Surrogate-model predictions

| Compound | Case | Theory | Result |
|---|---|---|---|
| corundum (Al₂O₃) | (Ga_Al + La_Al) complex | ML-HSE06 | complex binding energy for Fermi energy at the valence band edge (isolated defects minus complex) 0.02 eV |
| diamond (C) | (Sn_C + Nᵢ) complex | ML-HSE06 | complex binding energy for Sn_C× + Nᵢ• ⇌ (Sn_C-Nᵢ)• (isolated defects minus complex) 1.13 eV |
| monoclinic Ga₂O₃ | (Ba_Ga + In_Ga) complex | ML-predicted HSE06 | complex binding energy for Ba_Ga• + In_Ga× ⇌ (Ba_Ga-In_Ga)• (isolated defects minus complex) 0.08 eV |
| α-GaN | (Ge_Ga + Re_Ga) complex | ML-HSE06 | complex binding energy for neutral defects (isolated defects minus complex) 0.66 eV |